Surrogate-model predictions

Compound	Space group	System	Functional	Remark	Result
Hf0.5Zr0.5O2 in hafnia's polar orthorhombic form, with Hf and Zr in alternate (001) planes	-	Be_Zr-C_i complex	surrogate HSE06	shallow levels aren't counted	location of ε(0/-1) above the valence band edge 3.81 eV
polar orthorhombic HfO2	-	Sn_Hf substitutional defect next to one Cu atom in an interstitial position	surrogate HSE06	-	fixed-charge binding energy (q = -1) 0.87 eV
Y2O3	-	Lu interstitial with charge +3, bixbyite	ML-r2SCAN	-	migration barrier 1.91 eV
h-BN	P63/mmc	Al substituting for B immediately neighbouring substitutional K on the B site	ML-predicted HSE06	shallow levels aren't counted	thermodynamic charge transition level (-1/-2) from the valence band 3.05 eV
hexagonal La2O3	-	Ta_La-La_i complex	ML-HSE06	-	binding energy of the pair in charge state +1 1.3 eV
quartz (silica)	P3221	defect pair of the vanadium interstitial and Nb at the Si position	ML-HSE	-	binding energy of the complex (energy cost of separating the pair) for Nb(Si)⁻ + vanadium(i)⁰ → (Nb(Si)–vanadium(i))⁻ 1.39 eV
MgO	-	P_i, q = +1, rock-salt	ML-predicted HSE06	-	hopping barrier for long-range diffusion 1.28 eV
In0.5Ga0.5As, with In and Ga in alternate (001) planes (the real alloy is mostly random)	-	one Ta atom in place of a host In atom paired with substitutional C on the In site at nearest-neighbour distance	estimated HSE06	shallow levels aren't counted	+2/+1 level below the conduction band minimum 0.27 eV
3C-SiC	-	Ge substituting for C beside Au replacing a Si atom	ML-estimated HSE06	-	binding energy (positive if they attract) (between neutral defects) 1.05 eV
bixbyite In2O3	-	single Cu interstitial directly beside B substituting for In	estimated HSE06	-	fixed-charge binding energy (q = +2) 1.15 eV
wurtzite ZnO	-	F on O's site next to interstitial Be	ML-HSE06	-	binding energy (positive if they attract) (F_O(+1) + Be_i(+2) + 2 e⁻ → F_O–Be_i(+1)) -0.48 eV
zircon, ZrSiO4	-	Si vacancy in the first coordination shell of La at a site normally held by Zr	ML-predicted HSE06	shallow levels aren't counted	transition level above valence band (0/-1) 1.1 eV
α-SnO	P4/nmm	complex of substitutional Fe on the Sn sublattice and a Re_Sn substitution	ML-predicted HSE06	-	binding energy (positive if they attract) (between neutral defects) 0.31 eV
wurtzite BeO	-	nearest-neighbor pair of Na substituting for Be and Li replacing a Be atom	surrogate HSE06	-	fixed-charge binding energy for Li_Be(-1) + Na_Be(0) → Li_Be–Na_Be(-1) 0.36 eV
wurtzite GaN	P63mc	Lu substituting for Ga paired with Si substituting for Ga	ML-predicted HSE06	-	complex binding energy for total charge +1 0.12 eV
ZrO2	P42/nmc	Se interstitial with charge +6, tetragonal	ML-estimated r2SCAN	-	long-range migration barrier 2.79 eV
ZnS	F-43m	diffusing Mo interstitials [+4], zinc-blende	estimated r2SCAN	-	migration barrier 1.54 eV
Pt	-	He_int, fcc	ML-estimated r2SCAN	-	migration barrier 0.56 eV
molybdenite (MoS2)	P63/mmc	1NN complex of one Mn atom in place of a host Mo atom with Mg substituting for Mo	estimated HSE06	-	equilibrium binding energy at the conduction band's bottom -0.25 eV
rutile SnO2	-	K(i) carrying total charge +1	surrogate r2SCAN	-	energy barrier for diffusion (excluding formation) 0.5 eV
Sc2O3	Ia-3	interstitially diffusing Sr with charge +2, bixbyite	ML-predicted r2SCAN	-	diffusion barrier 2.1 eV
β-Ga2O3	-	Mn interstitial next to interstitial Ni	ML-HSE06	shallow levels aren't counted	thermodynamic charge transition level (+2/+1) from the valence band 2.83 eV
TiO2	P42/mnm	Ni_i(+3), rutile	surrogate HSE06	-	rate-limiting migration barrier 0.94 eV
theta-Al2O3	C2/m	Mg replacing an Al atom paired with Sn substituting for Al	ML-estimated HSE06	shallow levels aren't counted	transition level for +1/0 relative to the VBM 0.13 eV